Compound; Space group; Case; Theory; WF [eV]
GdV3; Pm-3m; (111) surface; ML-r²SCAN; 3.33
CoTi6Ge2; Fm-3m, No. 225; (211) surface plane; ML-r²SCAN; 3.83
Al2Mo3N; P4_132, No. 213; (210) surface plane; ML-r²SCAN; 4.23
Au2NbS2; I4/mmm, No. 139; (112) surface plane; ML-r²SCAN; 4.98
Au4LaCa2Ba; R-3m, No. 166; (10-11) surface plane; ML-r²SCAN; 2.74
NiScGe; P4/nmm; (110) surface; ML-r²SCAN; 3.89
Ga2Sc3Ca; Cmmm, No. 65; (221) surface plane; ML-r²SCAN; 3.39
Rh2Ir2In3Be3; P1, No. 1; (1-10) surface plane; ML-r²SCAN; 4.58